Calculated results with some random noise added

rutile SnO2 (space group P42/mnm), N on O's site next to a vacancy of O / approximate HSE06 hybrid DFT (remark: N_O–v_O(+6) may not be converged; the host may rearrange around N_O–v_O(+6); N_O(+4) may not be converged; the host may rearrange around N_O(+4)) / pairing energy (energy released on pairing) for N(O)^{••••} + V(O)^{••} → (N(O)-V(O))^{••••••}: -2.34 eV